Approximate values from a learned model for real and hypothetical materials.

compound	functional	remark	energy of formation (E_form) [eV/atom]
amorphous Si72Sc28 oxynitride with 10% N	ML-r²SCAN	a learned potential made the glass	-2.89
amorphous Sb80Mg20 oxynitride with 23% N	ML-r²SCAN	a learned potential made the glass	-1.53
Se44S35As15Sb6 glass	ML-r²SCAN+D3	a learned potential made the glass	0.02
Te87Sn10Se3 glass	ML-r²SCAN+D3	a learned potential made the glass	0.05